Crystal & Functional & Remark & Work of separation [J m⁻²] \\
\hline
SnSb2Te4 (0001) covered by Nb3Pt (100) & ML-r2SCAN+rVV10 & this method failed a lab check & 2.24 \\
BiScO3 (010) covered by Bi2S3 (100) & ML-r2SCAN+rVV10 & this method failed a lab check & 0.60 \\
Cu2CdSiS4 (010) covered by CrO2 (110) & ML-r2SCAN+rVV10 & this method failed a lab check & 0.79 \\
BaCO3 (100) covered by YN (100) & ML-r2SCAN+rVV10 & this method failed a lab check & 0.71 \\
Cmcm BaZnOS(010) on Fm-3m KCl(100) & ML-r2SCAN+rVV10 & this method failed a lab check & 0.30 \\
InSe (0001) [P63/mmc] covered by V2GaC (0001) & ML-r2SCAN+rVV10 & this method failed a lab check & 2.04 \\
MgCu2 (111) covered by Ba2Nb5O9 (001) & ML-r2SCAN+rVV10 & this method failed a lab check & 1.62 \\
BaO (100) covered by Rb2S (110) & ML-r2SCAN+rVV10 & this method failed a lab check & 0.33 \\
SrF2 (111) covered by Al6Ge5 (10-11), fit 2 & ML-r2SCAN+rVV10 & this method failed a lab check & 0.71 \\
P63/mmc AuSn(0001) on I-42d AgInTe2(001) & ML-r2SCAN+rVV10 & this method failed a lab check & 1.20 \\
Fm-3m Co2MnGa(100) on Pm-3m Ca3PN(100) & ML-r2SCAN+rVV10 & this method failed a lab check & 1.94 \\
BaAgSb (10-10) covered by Zr5Al3C (10-10) & ML-r2SCAN+rVV10 & this method failed a lab check & 1.42 \\
InGaSb2 (100) [zincblende (110)] covered by Sr2Ru3O10 (10-1) & ML-r2SCAN+rVV10 & this method failed a lab check & 1.69 \\
P21/m TaS3(10-1) on P63mc ZnO(0001)A & ML-r2SCAN+rVV10 & this method failed a lab check & 0.97 \\
ScAl3 (100) covered by rhombohedral MoS2 (0001), fit 2 & ML-r2SCAN+rVV10 & this method failed a lab check & 0.88 \\
CaO2 (001) covered by Xe (111) & ML-r2SCAN+rVV10 & this method failed a lab check & 0.18 \\
In (101) covered by SrS2 (112) & ML-r2SCAN+rVV10 & this method failed a lab check & 0.78 \\
Pbcn W2C(101) on P-3m1 La2O2Se(0001) & ML-r2SCAN+rVV10 & this method failed a lab check & 2.15 \\
Ba3GeO (010) covered by TiSi2 (010) [Cmcm] & ML-r2SCAN+rVV10 & this method failed a lab check & 1.36 \\
Si (100) covered by MgB4 (100), fit 3 & ML-r2SCAN+rVV10 & this method failed a lab check & 1.79 \\
I41/amd Mo2N(101) on Fd-3m Si(111) & ML-r2SCAN+rVV10 & this method failed a lab check & 4.10 \\
Ta2Ni (110) covered by CaPdF6 (01-12) & ML-r2SCAN+rVV10 & this method failed a lab check & 6.17 \\
SiTe2 (10-10) covered by MnTe (10-12), fit 4 & ML-r2SCAN+rVV10 & this method failed a lab check & 0.59 \\
TiSi (110) covered by YMg (100) & ML-r2SCAN+rVV10 & this method failed a lab check & 2.58 \\